Output of a DFT surrogate for known or invented materials (not first-principles results):

compound & symmetry & case & method & result \\
\hline
OsSbS & P21/c & at 300 K & ML-r²SCAN & isotopically pure lattice thermal conductivity 27 W/(m K) \\
SrSb2Se4 & R-3m & - & ML-r²SCAN+rVV10 & mean lattice thermal conductivity with one isotope of each element at 300 K by the Boltzmann equation in r2SCAN 1.7 W/(m K) \\
BiSc$_2$O$_5$ & C2/c & calculated at 300 K & ML-r²SCAN & isotopically pure lattice thermal conductivity 4 W/(m K) \\
Sr2ZnCoO2S2 & P3m1 & at 300 K & ML-r²SCAN & isotopically pure lattice thermal conductivity 6 W/(m K) \\
Dy$_2$AlO$_3$P & I4mm & calculated at 300 K & ML-r²SCAN & isotopically pure lattice thermal conductivity 8 W/(m K) \\
CsAuSe$_2$ & P4/mbm & - & ML-r²SCAN+rVV10 & mean lattice thermal conductivity with one isotope of each element at 300 K by the Boltzmann equation in r2SCAN 2.4 W/(m K) \\
SrZn(AsO$_4$)(OH) & P2$_1$2$_1$2$_1$ & calculated at 300 K & ML-r²SCAN+U & isotopically pure lattice thermal conductivity 2.0 W/(m K) \\
Gd2Mo4O15 & P21/c & at 300 K & ML-r²SCAN & isotopically pure lattice thermal conductivity 1.0 W/(m K) \\
ScTaO$_4$ & P2$_1$/c & calculated at 300 K & ML-r²SCAN & isotopically pure lattice thermal conductivity 9 W/(m K) \\
KPrS$_2$ & R$\bar{3}$m & calculated at 300 K & ML-r²SCAN+rVV10 & isotopically pure lattice thermal conductivity 4 W/(m K) \\
BaTiWO$_6$ & P312 & calculated at 300 K & ML-r²SCAN & isotopically pure lattice thermal conductivity 2.4 W/(m K) \\
RbScGeO$_4$ & Pmmn & - & ML-r²SCAN & mean lattice thermal conductivity with one isotope of each element at 300 K by the Boltzmann equation in r2SCAN 4 W/(m K) \\
CaFeGe$_2$O$_6$ & C2/c & calculated at 300 K & ML-r²SCAN+U & isotopically pure lattice thermal conductivity 5 W/(m K) \\
Tl3P11 & Cm & at 300 K & ML-r²SCAN & isotopically pure lattice thermal conductivity 0.6 W/(m K) \\
Ba2CdBi3Br3O6 & P21/m & at 300 K & ML-r²SCAN+rVV10 & isotopically pure lattice thermal conductivity 1.2 W/(m K) \\
LiAu$_3$Ti$_2$O$_6$ & C2/m & calculated at 300 K & ML-r²SCAN+U & isotopically pure lattice thermal conductivity 6 W/(m K) \\
KCaZrF7 & Pnna & at 300 K & ML-r²SCAN & isotopically pure lattice thermal conductivity 1.2 W/(m K) \\
NaDyTe$_2$As$_8$S$_8$ & P$\bar{1}$ & calculated at 300 K & ML-r²SCAN+rVV10 & isotopically pure lattice thermal conductivity 0.7 W/(m K) \\
Rb$_2$Li$_2$B$_2$O$_5$ & R3 & calculated at 300 K & ML-r²SCAN & isotopically pure lattice thermal conductivity 1.1 W/(m K) \\
Li$_2$GaAlSe$_4$ & I$\bar{4}$ & calculated at 300 K & ML-r²SCAN+rVV10 & isotopically pure lattice thermal conductivity 10 W/(m K) \\
SrFe3O5 & Cmcm & at 300 K & ML-r²SCAN+U & isotopically pure lattice thermal conductivity 5 W/(m K) \\
HgCd$_2$MgSe$_4$ & Pmn2$_1$ & - & ML-r²SCAN+rVV10 & mean lattice thermal conductivity with one isotope of each element at 300 K by the Boltzmann equation in r2SCAN 1.1 W/(m K) \\
LiLaW$_2$Si$_3$N$_8$ & Pm & temperature: 300 & ML-r²SCAN & mean lattice thermal conductivity with one isotope of each element at 300 K by the Boltzmann equation in r2SCAN 33 W/(m K) \\
YAgS$_2$ & Imma & temperature: 300 & ML-r²SCAN+rVV10 & mean lattice thermal conductivity with one isotope of each element at 300 K by the Boltzmann equation in r2SCAN 1.2 W/(m K) \\
La2MoO6 & C2/c & at 300 K & ML-r²SCAN & isotopically pure lattice thermal conductivity 2.4 W/(m K) \\
AgScTe$_2$ & Fd$\bar{3}$m & calculated at 300 K & ML-r²SCAN+rVV10 & isotopically pure lattice thermal conductivity 1.0 W/(m K) \\
SrBaMgSi2O7 & P21 & at 300 K & ML-r²SCAN & isotopically pure lattice thermal conductivity 2.3 W/(m K) \\
Ga$_5$As$_3$Se$_2$S & Pmm2 & calculated at 300 K & ML-r²SCAN & isotopically pure lattice thermal conductivity 12 W/(m K) \\
ZnSb$_2$ & P2$_1$/c & calculated at 300 K & ML-r²SCAN & isotopically pure lattice thermal conductivity 7 W/(m K) \\
FeCrF$_5$ & Cc & calculated at 300 K & ML-r²SCAN+U & isotopically pure lattice thermal conductivity 4 W/(m K) \\
BaMnP$_4$O$_{12}$ & P1 & calculated at 300 K & ML-r²SCAN+U & isotopically pure lattice thermal conductivity 1.1 W/(m K) \\
BiMg$_2$AlO$_6$ & R3 & calculated at 300 K & ML-r²SCAN & isotopically pure lattice thermal conductivity 11 W/(m K) \\